Estimates for ideal, clean interfaces

Task: estimate the ML-r2SCAN+rVV10 result for R-3m CuAlO2(01-12) on F-43m InP(100).
Answer: work of interfacial separation 0.81 J/m²